Rough figures, taken from calculations and perturbed at random.

According to approximate r²SCAN, the energy of the lowest-lying structure found with net charge -1 and pair distance 4.54 Å, referenced to the closest pair for Al on Hf's site next to Ti on Hf's site in monoclinic HfO2 (P21/c) equals 0.3 eV.
This section concerns a Zr-for-Ga substitution neighboring a F-for-O substitution in β-Ga$_{2}$O$_{3}$, whose energy of the lowest-lying structure found with net charge +2 and pair distance 3.64 Å, referenced to the closest pair in approximate r²SCAN is about -0.3 eV.
Next is a Zn-for-Al substitution neighboring a Ti-for-Al substitution in wurtzite AlN (P6$_{3}$mc), where approximate r²SCAN puts the energy of the lowest-lying structure found with net charge 0 and pair distance 4.37 Å, referenced to the closest pair at about 0.12 eV.
The approximate r²SCAN energy of the lowest-lying structure found with net charge +1 and pair distance 4.04 Å, referenced to the closest pair for a Si-on-Hf antisite defect neighboring a F-for-O substitution in zircon-type HfSiO$_{4}$ is about 0.99 eV.
At the approximate r²SCAN level, the energy of the lowest-lying structure found with net charge +1 and pair distance 3.74 Å, referenced to the closest pair for a Zn-for-Ga substitution neighboring a F-for-N substitution in α-GaN is about 0.7 eV.
For an Y-for-La substitution neighboring an Y-for-La substitution in hexagonal La$_{2}$O$_{3}$, the energy of the lowest-lying structure found with net charge 0 and pair distance 5.45 Å, referenced to the closest pair at the approximate r²SCAN level of theory is 0.0 eV.
The approximate r²SCAN value of the energy of the lowest-lying structure found with net charge -2 and pair distance 4.45 Å, referenced to the closest pair for a Zr-for-Hf substitution neighboring a C-for-O substitution in monoclinic HfO$_{2}$ is -0.10 eV.
Approximate r²SCAN | an In-for-Cd substitution neighboring a Cl-for-Te substitution in zinc-blende CdTe | energy of the lowest-lying structure found with net charge +2 and pair distance 5.44 Å, referenced to the closest pair | about -0.31 eV
Note that the approximate r²SCAN energy of the lowest-lying structure found with net charge 0 and pair distance 3.64 Å, referenced to the closest pair for an oxygen–magnesium divacancy in rock-salt MgO is 1.18 eV.
